# Predictions of a model fitted to DFT

B3FeMn4(001) slab (space group I4/mcm, #140) by ML-DFT-r2SCAN -> adsorption energy of CO by r2SCAN -2.11 eV
2L-CuBr(OH) by ML-r²SCAN+rVV10 (remark: this method failed a lab check) -> work of separation 0.389 J/m²